Estimates, from a fitted model

# ML-estimated band gap [eV]; ML-estimated mean atomic volume [Å³]; ML-estimated incompressibility [gigapascals]
PtB2S4O16: 3.06 12.67 23.9
hexagonal Zn₀.₉₃Ti₀.₀₇O (P6₃mc): 3.40 12.06 139
Rb₄Al₂S₅: 3.96 29.5 22.2
tetragonal HgAg₂GeSe₃.₃S₀.₇ (I-42m): 1.21 25.0 44.2
Eu2WO6: 3.41 13.00 141
Nd₀.₁₅Ce₀.₈₅O₁.₉₇₅: 3.14 13.51 195
Mg(ZnN)₂: 1.90 10.94 136
Ca₅Ti₁₁O₃₀: 3.24 11.86 138
Ba₂C(NCl)₂: 4.77 23.3 41.0
RbNaH4S2Br2O6: 5.88 16.00 16.5
Al₀.₉₂Ga₀.₀₈N: 5.76 10.54 207
Cu₀.₉K₀.₁PS₃: 2.25 21.6 25.2
Co₀.₁₅Ba₀.₈₅O: 2.41 19.38 76
CoGe2Te4H2: 0.87 23.4 24.0
SrAg₂SnSe₄: 1.23 26.5 36.7
VScMnO₅: 1.88 12.46 112
trigonal Eu₂H₆Ni (P-3m1): 1.33 10.95 47.8
Li6Cd4HgGe3Te14: 1.02 30.3 31.0
TlCdCl₂.₈₈I₀.₁₂: 3.85 27.0 22.8
CsTaHfS5: 1.56 26.5 29.5
NaIn₀.₉₂Fe₀.₀₈O₂: 3.08 12.15 109
Na1.04K0.96PdN4O12: 2.61 13.88 20.0
NaHgBr₃(H₂O)₂: 3.56 17.72 16.9
BBa₂Cl₂O₃Rb: 5.90 22.8 34.8